Source of all values: a machine-learned model estimating the named method's output, not calculations or measurements. Some random noise has been added.

The value we adopt for the ML-predicted HSE06 neutral binding energy (referenced to the two isolated neutral defects, positive if pairing is favoured) of the 1NN complex of substitutional F with Cd substituting for Ge in germanium is 1.6 eV.
Here the trap binding energy (last interstitial only, all species neutral, positive if trapped) for an interstitial Ni atom trapped by the C4V complex in Si (Fd-3m) is given by ML-predicted HSE06 as about 1.6 eV.
With ML-predicted HSE06, the defect-pair binding energy for the nearest-neighbour configuration of Bi occupying one Ge site and Hf substituting for Ge in SiGe (F-43m) (remark: all defects neutral) is 0.3 eV.
Method: ML-predicted HSE06; property: trap binding energy (last interstitial only, all species neutral, positive if trapped); structure: one Al atom in an interstitial position bound to a vacancy whose nearest neighbours include three C in germanium; value: about 6.0 eV.
Checked the ML-predicted HSE06 total binding energy (energy released on assembling the neutral cluster from isolated neutral defects) for a vacant site bordered by two Al and one C in substitutional positions in Ge (Fd-3m) and got 0.6 eV.
Property: binding energy; system: the In-on-Si substitution paired with Nb at a site normally held by Si at nearest-neighbour distance in SiGe, ordered as zinc blende (the real alloy is random) (remark: all defects neutral); ML-predicted HSE06 value: 1.3 eV.
Property: stepwise interstitial binding energy; system: an interstitial Zr atom held at a vacancy whose nearest neighbours include three Bi in Si (Fd-3m) (remark: all defects neutral); ML-predicted HSE06 value: 1.4 eV.
At the ML-predicted HSE06 level, the trap binding energy (last interstitial only, all species neutral, positive if trapped) for Ni at an interstitial site held at a vacancy whose nearest neighbours include four B in Ge (Fd-3m) is 2.0 eV.
For the Na_i defect and the C-on-Ge substitution in adjacent positions in the germanium lattice, the pair stabilization energy (energy saved by combining two neutral defects into a neutral complex) at the ML-predicted HSE06 level of theory is -0.2 eV.
In the case of the Na-on-Ge substitution and a single Be atom replacing Si side by side in SiGe, the complex binding energy (sum of the two neutral formation energies minus that of the neutral pair) from ML-predicted HSE06 is 1.50 eV.
Evaluating the neutral-state binding energy for interstitial C in the first coordination shell of Sr on a host lattice site in Ge with ML-predicted HSE06 gives about 1.9 eV.
For a system consisting of an extra B atom between lattice sites next to an interstitial Mn atom in SiGe (F-43m), the ML-predicted HSE06 defect-pair binding energy (all species neutral, positive for attraction) is 2.72 eV.
The ML-predicted HSE06 value of the pair binding strength (energy by which the neutral pair lies below its separate neutral constituents) for the nearest-neighbour pair of an extra Mn atom between lattice sites and substitutional Hf on the Si site in Si is 1.6 eV.
Estimated trapping energy (energy released when the neutral cluster binds one more neutral interstitial) for germanium containing the F_i defect attached to a single InV defect (ML-predicted HSE06): 1.63 eV.
If ML-predicted HSE06 is used for La on the Si sublattice directly beside F on the Si sublattice in SiGe, ordered as zinc blende (the real alloy is random), the resulting binding energy (separated minus paired, all defects neutral) is 3.1 eV.
The ML-predicted HSE06 result for the overall binding energy of a monovacancy with one C and three Al substituted in its first shell in Si (Fd-3m) (remark: all defects neutral) is 3.5 eV.
Here the binding energy (cost of moving the two defects far apart, all species neutral) for Ag occupying one Si site and one Fe atom in an interstitial position in adjacent positions in the Si lattice is given by ML-predicted HSE06 as 1.4 eV.
With the ML-predicted HSE06 functional, the binding energy (drop in energy from two distant neutral defects to one neutral pair) for the 1NN complex of substitutional Pd on the Si site with substitutional Pd in Si (Fd-3m) works out to 0.4 eV.
